ML-r2SCAN gives monoclinic ZnGe₂F₆ (No. 14) an electronic contribution to the dielectric constant of 2.46.

ML-HSE06 gives LiCoBr2F (Pna21) an electronic contribution to the dielectric constant of 3.06.

ML-r2SCAN predicts that tetragonal Mg₂SSe (No. 122) has a clamped-ion permittivity ε∞ computed with the r2SCAN functional of 4.02.

ML-PBE0 gives C6H14ClNO5 (P21) an electronic contribution to the dielectric constant of 2.29.

ML-r2SCAN gives cubic La₃Al₅S₁₂ (No. 230) an electronic contribution to the dielectric constant of 5.63.

ML-r2SCAN gives triclinic UO₃ (uranium trioxide) (No. 2) an electronic contribution to the dielectric constant of 5.15.

ML-r2SCAN gives orthorhombic Cs₂SrTe₂ (No. 72) a clamped-ion permittivity ε∞ computed with the r2SCAN functional of 3.60.

ML-HSE06 gives rhombohedral AgK₄CuO₄(CO₃)₂ (No. 146) an electronic contribution to the dielectric constant of 3.19.